Estimated by a model fitted to DFT

Calculations on Pm-3m ScRh3(110) on P213 ZrOS(110) with ML-r2SCAN+rVV10 (remark: this method failed a lab check: work of separation) yield a work of separation (WoS) of 2.4 J/m2.
Calculations on P-6m2 GaSe(0001) on R-3m RbTbSe2(10-11) with ML-r2SCAN+rVV10 yield a work of separation (WoS) of 0.2 J/m2.
Calculations on the Sr (111)–PbWO4 (001) interface with ML-r2SCAN+rVV10 (remark: this method failed a lab check: a work of adhesion's change between two substrates) yield an interfacial cleavage energy of 1.2 J/m2.
Calculations on NiSb (10-11) on a Ca3SiO (110) substrate with ML-r2SCAN+rVV10 (remark: this method failed a lab check: work of separation) yield a work of separation (WoS) of 1.8 J/m2.
Calculations on V3S (110) on an In2Si2O7 (010) substrate with ML-r2SCAN+rVV10 (remark: this method failed a lab check: work of separation) yield a work of separation (WoS) of 2.7 J/m2.
With ML-r2SCAN+rVV10, we obtain for Pm-3m TiRe(100) on R-3 Ba2BiSbO6(01-12) (remark: this method failed a lab check: work of separation) a work of separation (WoS) of 1.5 J/m2.
Calculations on I4/mcm Ta2Ni(211) on P-3m1 Sb2Te(0001) with ML-r2SCAN+rVV10 yield a work of separation (WoS) of 2.3 J/m2.
Calculations on Be (10-10) on a Ru (0001) substrate with ML-r2SCAN+rVV10 yield a work of separation (WoS) of 5 J/m2.
Calculations on Fm-3m ZrN(100) on P42/mnm ZnSb2O6(100) with ML-r2SCAN+rVV10 (remark: this method failed a lab check: work of separation) yield a work of separation (WoS) of 3.1 J/m2.